Crystal  Symmetry  Functional  Remark  Result
amorphous Ge30In11Se38S21  -  ML-r2SCAN with HSE06's shift  a learned potential made the glass; this method failed a lab check  estimated optical band gap (Tauc) 1.4 eV
YIr/Si(001) interface, with segregated Cl  -  ML-r2SCAN with HSE06 band edges  this method failed a lab check  n-type Schottky barrier height 0.3 eV
amorphous SiO2/HfO2 with an oxide layer of 75% Pa and 25% Y  -  ML-r²SCAN  a learned potential made the glass; this method failed a lab check; the HfO2 is largely crystalline  gate threshold voltage shift -0.18 V
InN(11-20)/Ba3MgNb2O9(01-11) heterojunction  -  ML-r2SCAN+rVV10 with HSE06 band edges  -  Ev(InN) - Ev(Ba3MgNb2O9) 1.5 eV
amorphous Sr53La37As10 oxide  -  an ML model of a learned potential  -  ρ_mass 4.9 g/cm3
PdTe2/ZnS(110) interface  -  ML-r²SCAN  -  γ_int 0.8 J/m²
Ba2Ho6IrO14  No. 2  ML-r²SCAN  -  elastic shear modulus 64 GPa
amorphous Hf48Nb24Zr17Sr11 oxide  -  ML-r2SCAN with HSE06's shift  a learned potential made the glass; this method failed a lab check  estimated optical band gap (Tauc) 4.5 eV